Surrogate-model predictions

compound, theory, remark, work of separation [J/m²]
I4/mmm In(101) on P-3m1 Sb2Te(0001), ML-estimated r2SCAN+rVV10, -, 0.5
P-6m2 MoP(10-10) on Pm-3n Mo3Ge(100), ML-estimated r2SCAN+rVV10, -, 3.7
Fm-3m ScSb(100) on P-1 Nb2Se9(010), ML-estimated r2SCAN+rVV10, this method failed a lab check: work of separation, 0.7
Fd-3m HfW2(110)/P-4m2 CdZnTe2(112) [zincblende (110)], ML-estimated r2SCAN+rVV10, this method failed a lab check: work of separation, 2.3
P2_12_12_1 GeF2(011)/P3_121 AlPO4(0001), ML-estimated r2SCAN+rVV10, -, 1.6
Fm-3m ThO2(111)/C2/m Y2Si2O7(110), ML-estimated r2SCAN+rVV10, -, 1.4
I4_1/amd YSi2(001)/Fddd Sc2Se3(001), ML-estimated r2SCAN+rVV10, this method failed a lab check: work of separation, 0.8
Fd-3m YPt2(100)/P6_3mc ZnO(11-20), ML-estimated r2SCAN+rVV10, this method failed a lab check: work of separation, 2.6
Pm-3m Ni3Si(111)/Fddd TiSi2(010), ML-estimated r2SCAN+rVV10, -, 3.7
Pmmn Cu3Ge(100)/Pm-3m LuMg(110), ML-estimated r2SCAN+rVV10, -, 2.8
P4_2/n Zr3Si(110)/Fm-3m Pt(110), ML-estimated r2SCAN+rVV10, -, 6.2
P6_3/mmc Dy(0001)/Fd-3m LaMg2(110), ML-estimated r2SCAN+rVV10, -, 2
Fm-3m TiN(100) on Immm V3B4(110), ML-estimated r2SCAN+rVV10, -, 3.8
Fm-3m ThN(111)/Pm-3m ScPt(111), ML-estimated r2SCAN+rVV10, -, 2.9
P-6m2 WC(10-11) on Pm-3m YPd3(111), ML-estimated r2SCAN+rVV10, -, 3.4
Pm-3m ScF3(100)/P4/nmm AgLaOS(102), ML-estimated r2SCAN+rVV10, -, 0.6
Pm-3m NdZn(110) on I4/mmm Ba2HfS4(110), ML-estimated r2SCAN+rVV10, this method failed a lab check: work of separation, 1.2
La(001) on Ta-ended Ta2N(10−11) (ε-Fe2N structure), ML-estimated r2SCAN+rVV10, "this method has passed no lab check, and failed one on pairs that react", 3.2
Pm-3m NiAl(111)/F-43m CuI(111)A, ML-estimated r2SCAN+rVV10, this method failed a lab check: work of separation, 1.6
R-3m HgIn(01-12)/P-3m1 ZrS2(0001), ML-estimated r2SCAN+rVV10, this method failed a lab check: work of separation, 0.5
P6/mmm MgB2(10-11)/Pbcn FeAl3Si2(001), ML-estimated r2SCAN+rVV10, -, 2.2
Fm-3m CdF2(111)/P6_3/mmc MoS2(0001), ML-estimated r2SCAN+rVV10, -, 0.3
P6_3/mmc BN(0001)/P3_121 B2O3(01-11), ML-estimated r2SCAN+rVV10, -, 0.3
I4/mmm TiH2(112)/Fm-3m Al(111), ML-estimated r2SCAN+rVV10, -, 1.9